Machine-learning estimates, not calculations

Within ML-estimated r²SCAN+rVV10, P312 SrGeTeO6(0001) on Cmc21 Si2N2O(010) is found to have a work of separation of 2.1 J/m². Within ML-estimated r²SCAN+rVV10, iridium(111) on a δ-NbN(100) substrate is found to have a work of separation of 3.9 J/m². IrGe(001) on a platinum(110) substrate was studied in ML-estimated r²SCAN+rVV10, where its work of separation equals 3.5 J/m². Within ML-estimated r²SCAN+rVV10, palladium monosilicide (101) on a Pt2Ge3(001) substrate is found to have a work of separation of 2.2 J/m². molybdenum(110) on a zinc pyrovanadate (111) substrate was studied in ML-estimated r²SCAN+rVV10 (remark: this method failed a lab check: work of separation), where its work of separation equals 2.6 J/m². MnPd(110) on a La2BiO2(101) substrate was studied in ML-estimated r²SCAN+rVV10, where its work of separation equals 1.7 J/m². pentatitanium trisilicide (10-11) on a CoPt(100) substrate was studied in ML-estimated r²SCAN+rVV10, where its work of separation equals 5 J/m². Within ML-estimated r²SCAN+rVV10, I4/mcm Hf2Si(001) on F-43m GaN(110) (remark: this method failed a lab check: work of separation) is found to have a work of separation of 3.5 J/m². titanium disilicide (010) (Cmcm) on a LuRh2(110) substrate was studied in ML-estimated r²SCAN+rVV10, where its work of separation equals 4.6 J/m². Within ML-estimated r²SCAN+rVV10, Ba4Sb2O(101) on a copper indium sulfide (103) substrate is found to have a work of separation of 1.5 J/m². Within ML-estimated r²SCAN+rVV10, tungsten disilicide (101) on a hexagonal cobalt(0001) substrate is found to have a work of separation of 4.3 J/m². Within ML-estimated r²SCAN+rVV10, Cr3C(001) on a calcium metaantimonate (10-11) substrate (remark: this method failed a lab check: work of separation) is found to have a work of separation of 3.4 J/m². scandium(III) sulfide (001) on a K2PtS2(001) substrate was studied in ML-estimated r²SCAN+rVV10, where its work of separation equals 0.5 J/m². Within ML-estimated r²SCAN+rVV10, P63/mcm Hf5Al3N(10-10) on Pa-3 RuS2(100) (remark: this method failed a lab check: work of separation) is found to have a work of separation of 2.8 J/m². Within ML-estimated r²SCAN+rVV10, niobium diantimonide (20-1) on a Mg2PN3(100) substrate (remark: this method failed a lab check: work of separation) is found to have a work of separation of 0.7 J/m². antimony(0001) deposited on tungsten disilicide (110) was studied in ML-estimated r²SCAN+rVV10 (remark: this method has passed no lab check, and failed one on pairs that react), where its work of separation equals 1.5 J/m². Ho2O2Se(0001) on a BaTiSi3O9(0001) substrate was studied in ML-estimated r²SCAN+rVV10, where its work of separation equals 1.4 J/m². Pd3Te2(110) on an Ag3PSe4(010) substrate was studied in ML-estimated r²SCAN+rVV10 (remark: this method failed a lab check: work of separation), where its work of separation equals 0.8 J/m². ditungsten boride (101) on a CuPN2(101) substrate was studied in ML-estimated r²SCAN+rVV10 (remark: this method failed a lab check: work of separation), where its work of separation equals 4 J/m². Fm-3m Ag(110) on I41/a CaZnF4(101) was studied in ML-estimated r²SCAN+rVV10 (remark: this method failed a lab check: work of separation), where its work of separation equals 0.7 J/m². actinium dihydride (111) on a Sr4As2O(101) substrate was studied in ML-estimated r²SCAN+rVV10 (remark: this method failed a lab check: work of separation), where its work of separation equals 0.8 J/m². I4/mmm In(110) on Pm-3m PaIr3(110) was studied in ML-estimated r²SCAN+rVV10, where its work of separation equals 3.7 J/m². P6/mmm NbB2(0001) on Cmcm Pd3S(001) was studied in ML-estimated r²SCAN+rVV10, where its work of separation equals 4.3 J/m². scandium digermanide (010) on a Cu3VS4(100) substrate was studied in ML-estimated r²SCAN+rVV10 (remark: this method failed a lab check: work of separation), where its work of separation equals 1.9 J/m².